Formula	Symmetry	System	Functional	Remark	Result
monoclinic Mg<sub>2</sub>Sn<sub>2</sub>AsP<sub>3</sub>	C2	Li<sub>Mg</sub>	ML-r²SCAN with HSE06 band edges	further charges may be stable	(0/-) level relative to the valence band maximum 0.1 eV
Ta<sub>2</sub>O<sub>5</sub>(111)–V(110) interface	-	-	ML-r²SCAN+rVV10 with HSE06 band edges	-	n-type SBH 0.6 eV
amorphous Sb21Al11Se68	-	-	ML-r²SCAN+rVV10	a learned potential made the glass	tensile modulus 21 GPa
K2Sn(SO4)2	R-3m	La on K's site, in the growth that favours it most	ML-r²SCAN with HSE06 band edges	further charges may be stable	formation energy for E<sub>F</sub> in the middle of the band gap 1.9 eV
tetragonal LaGe<sub>2</sub>InOs	P4/nmm	-	ML-DFT (r2SCAN)	-	plasma frequency 3.7 eV
cubic TaIrCu<sub>4</sub>	F-43m	(100) surface plane	ML-DFT (r2SCAN)	-	r²SCAN ΔE<sub>ads</sub>(O) -1.3 eV
tetragonal Li<sub>3</sub>IrO<sub>3</sub>	P4<sub>2</sub>/mnm	-	ML-PBE0	-	static dielectric constant ε<sub>0</sub> 9
ZnInAl2Sb3Se	R3m	-	ML-hybrid DFT (HSE06)	-	estimated VBM–CBM gap 0.9 eV